Output of a DFT surrogate for known or invented materials (not simulated directly)

Sr2NiF7 (P21/c), (10-1) surface, from the bulk band edges by ML-r2SCAN+U → ionization potential (IP) 7.99 eV
lanthanum vanadite (Pnma) by ML-r2SCAN+U → estimated Eg 1.10 eV
C13H20O5 (P2_1), (101) face by ML-r2SCAN+rVV10 → ionization potential (IP) 5.82 eV
Al3Be2BS8 (P2_12_12), (310) face, from the bulk band edges by ML-DFT-r2SCAN → ionization potential (IP) 6.83 eV
Pd6Zn4Ti13 (C2), paired Pd-on-Ti and Ti-on-Pd antisites, charge: 0 by ML-DFT-r2SCAN → defect formation energy E_form of a closely spaced antisite pair 0.32 eV
MgCaClF3 (P2_1/m) by ML-DFT-r2SCAN → estimated Eg 6.46 eV
ErPtIn (P-62m) by ML-DFT-r2SCAN → B0 115 GPa
Fe2BaSe4 (I4/m), Se_{Fe} by ML-r2SCAN with HSE06 band edges (remark: further charges may be stable) → ε(0/-1) − Ev 1.06 eV
CoSr2N2 (I4/mmm), (110) face, from the bulk band edges by ML-DFT-r2SCAN → ionization potential (IP) 3.63 eV
Ga2SeTe2 (R3m) by ML-HSE06+D3 → formation energy -0.46 eV atom⁻¹
selenium dioxide (I4_1md), (112) face by ML-r2SCAN+rVV10 → ionization potential (IP) 7.58 eV
ordered Mg0.75Zn0.25Se (P-43m), Ho_{Zn} by ML-r2SCAN+rVV10 with HSE06 band edges (remark: further charges may be stable; 4f levels left out) → ε(+1/0) − Ev 3.20 eV
Sc3YLa5NaSe10 (R-3m) by ML-r2SCAN+rVV10 → formation energy -2.05 eV atom⁻¹
KNbxSb1−xO3 (x = 0.75)/AgNbO3 heterojunction, (001) orientation, at the in-plane lattice constant of NdGaO3 by an ML model of a dielectric-dependent hybrid+SOC (remark: this method failed a lab check) → conduction-band offset (AgNbO3 minus KNb0.75Sb0.25O3) -0.05 eV
Mg3W on an a-Al2O3 substrate by ML-DFT-r2SCAN (remark: a learned potential made the glass; this method failed a lab check) → eWF 3.40 eV
tetragonal CoPt(001) on top of NaCl-type TbAs(100) by ML-r2SCAN+rVV10 (remark: this method failed a lab check) → work of separation per unit area 2.49 J/m²
ZrO2 (Pca21), C on O's site by ML-DFT-HSE06 (remark: further charges may be stable) → ε(0/-1) − Ev 3.15 eV
Pb(111) bonded to SrSnO3(001) (orthorhombic perovskite type) by ML-r2SCAN+rVV10 (remark: this method failed a lab check) → interface separation energy 0.77 J/m²
ZnGeWO6 (P312) by ML-DFT-r2SCAN → B0 162 GPa
tetragonal GeO2(100)/orthorhombic Pb3O4(100) junction by ML-r2SCAN+rVV10 with HSE06 band edges → valence-band offset (GeO2 minus Pb3O4) -1.35 eV
HgAg2SiSe3O (Cm) by ML-DFT-r2SCAN → mean κ_lat at room temperature with no phonon–isotope scattering (r2SCAN phonon BTE) 0.35 W/(m K)
YPb3/Si(100) Schottky contact by ML-DFT-r2SCAN → specific interfacial energy 0.53 J/m²
Hf/3C-SiC(110) Schottky contact by ML-r2SCAN with HSE06 band edges (remark: this method failed a lab check) → φBn 0.40 eV
MnAlNi (Pnma) by ML-DFT-r2SCAN → B0 130 GPa
Y2SbTe (P6_3/mmc) by ML-DFT-r2SCAN → B0 64 GPa
AuPd4Ti4 (I4/mmm) by ML-DFT-r2SCAN → plasma frequency 2.96 eV
Na3Sb6Cl3O14F8 (Cm) by ML-DFT-r2SCAN → formation energy -1.58 eV atom⁻¹
YInO3 (P63cm) by ML-DFT-r2SCAN (remark: without LO-TO splitting) → highest-frequency Γ mode without LO–TO splitting 641 cm^-1
NiSi2/N-terminated diamond(111) Schottky contact by ML-r2SCAN with HSE06 band edges (remark: this method failed a lab check) → φBn 1.11 eV
Sc2RuGe2 (C2/m) by ML-DFT-r2SCAN → estimated Eg 0.00 eV
MgTe (P63/mmc), (20-23) surface by ML-r2SCAN+rVV10 → ionization potential (IP) 5.24 eV
hexagonal Hf5Al3N(0001) on tetragonal CdAs2(100) by ML-r2SCAN+rVV10 with HSE06 band edges (remark: this method failed a lab check) → φBn 0.13 eV